Surrogate-model predictions

When vacancy-mediated Ca diffusion on the Zr sublattice in monoclinic O2Zr (-6 charge state) is calculated with ML-DFT-HSE06, the migration barrier is 2.6 eV. We ran ML-predicted DFT-HSE06 on Na on Si's site next to Sb on Si's site in diamond cubic Si (Fd-3m) (remark: shallow levels aren't counted) and found that its transition level above valence band (+1/0) is 0.22 eV. We ran ML-estimated DFT-HSE06 on the Se_O–Sb_Si center in α-quartz O2Si (No. 154) and found that its binding energy (positive if they attract) (Sb_Si(+1) + Se_O(0) → Sb_Si–Se_O(+1)) is 0.84 eV. When W migration by the interstitial mechanism in SiC (P63mc) (4H, charge +1) is calculated with ML-estimated DFT-r2SCAN, the migration barrier is 2.43 eV.